Surrogate-model predictions

crystal & space group & case & method & remark & ε(+8/+6) above the valence band maximum [eV] \\
\hline
HfO2 & Pca21 & one C atom in place of a host O atom with Se occupying one O site as its nearest neighbour & surrogate HSE06 & shallow levels aren't counted & 0.62 \\